Surrogate-model predictions for known or invented materials

With ML-r²SCAN, we obtain for Ba2WO5 [Cmcm] an electron effective mass along c of 1.57 m_0.
Calculations on RbIO4 [I41/a] with ML-r²SCAN yield an electron effective mass along c of 0.86 m_0.
Calculations on layered double perovskite CdCs4Sb2Cl12 with ML-r2SCAN+rVV10 yield an electron effective mass along c of 0.61 m_0.
With ML-r2SCAN+U, we obtain for KCrW2O8 [P31c] an electron effective mass along c of 15.5 m_0.
With ML-r²SCAN, we obtain for SrLa2TiN4 [Cmcm] an electron effective mass along c of 1.00 m_0.
Calculations on ZnCa3SrBaCl12 [#166] with ML-r2SCAN+rVV10 yield an electron effective mass along c of 0.70 m_0.
With ML-r²SCAN, we obtain for NASICON-type SnTi4P6O24 an electron effective mass along c of 19.2 m_0.
Calculations on SnMgCaS4 [#91] with ML-r2SCAN+rVV10 yield an electron effective mass along c of 0.33 m_0.